Estimated by a model fitted to DFT

When orthorhombic Ti6Ge5 (010)/β-W (100) is calculated with ML-r2SCAN+rVV10, the work of separation is 4.37 J/m².

When orthorhombic PtSi (100)/δ-Ni2Si (101) is calculated with ML-r2SCAN+rVV10, the work of separation is 3.28 J/m².

We ran ML-r2SCAN+rVV10 on orthorhombic Cu3Ge (001)/bcc Cs (110) and found that its work of separation is 1.01 J/m².

We ran ML-r2SCAN+rVV10 on the Be (0001)/B-terminated AlB2 (0001) (aluminium diboride type) interface (remark: this method has passed no lab check, and failed one on pairs that react) and found that its work of separation is 3.04 J/m².

We ran ML-r2SCAN+rVV10 on Fd-3m Ca2Ta2O7(110) on Fd-3m Ge(111) and found that its work of separation is 0.68 J/m².

We ran ML-r2SCAN+rVV10 on cubic Fe (100)/monoclinic As2Te3 (001) (remark: this method failed a lab check: work of separation) and found that its work of separation is 2.46 J/m².

When I4/mcm Ir3Si(110) on Fm-3m Rh(111) is calculated with ML-r2SCAN+rVV10, the work of separation is 5.08 J/m².

When D022 NbGa3 (101)/CsCl-type PrCd (111) is calculated with ML-r2SCAN+rVV10, the work of separation is 2.69 J/m².

When hcp Os (10-10)/orthorhombic ZrGe2 (021) is calculated with ML-r2SCAN+rVV10, the work of separation is 3.96 J/m².

We ran ML-r2SCAN+rVV10 on tetragonal ZrS (001)/CsCl-type SmRh (111) and found that its work of separation is 1.67 J/m².

When orthorhombic Pd2B (010)/cubic La2O3 (110) is calculated with ML-r2SCAN+rVV10 (remark: this method failed a lab check: work of separation), the work of separation is 1.25 J/m².

When Pm-3m TmMg(100) on Amm2 KNbO3(100) is calculated with ML-r2SCAN+rVV10 (remark: this method failed a lab check: work of separation), the work of separation is 1.53 J/m².

When tetragonal PbTiO3 (210)/zinc-blende ZnTe (110) is calculated with ML-r2SCAN+rVV10, the work of separation is 0.7 J/m².

We ran ML-r2SCAN+rVV10 on Pm-3m Ti3AlC(100) on P63/mmc Ru(10-10) and found that its work of separation is 4.91 J/m².

We ran ML-r2SCAN+rVV10 on CaCu5-type YCo5 (11-21)/hexagonal Ti (10-10) and found that its work of separation is 4.61 J/m².

When A15 Nb3Au (100)/cubic YZn (110) is calculated with ML-r2SCAN+rVV10, the work of separation is 3.27 J/m².

We ran ML-r2SCAN+rVV10 on Imma BaAg2(011) on Im-3m Li(110) and found that its work of separation is 0.96 J/m².

When trigonal La2O3 (0001)/TiO2 (101) [I41/amd] is calculated with ML-r2SCAN+rVV10, the work of separation is 1.49 J/m².

When hcp Lu (10-10)/orthorhombic Co2Si (100) is calculated with ML-r2SCAN+rVV10, the work of separation is 4.67 J/m².

When Im-3m Ta(110) on Pnma BaCO3(001) is calculated with ML-r2SCAN+rVV10 (remark: this method failed a lab check: work of separation), the work of separation is 0.57 J/m².

We ran ML-r2SCAN+rVV10 on Fm-3m TaN(100) on Cmcm TiSi2(010) and found that its work of separation is 2.88 J/m².

We ran ML-r2SCAN+rVV10 on Fd-3m SrPd2(100) on Fm-3m Xe(100) (remark: this method failed a lab check: work of separation) and found that its work of separation is 0.29 J/m².

When hexagonal TiB2 (10-12)/cubic TiC (100) is calculated with ML-r2SCAN+rVV10, the work of separation is 4.2 J/m².

When P6/mmm SrAg5(11-21) on Fd-3m LaRu2(111) is calculated with ML-r2SCAN+rVV10, the work of separation is 2.08 J/m².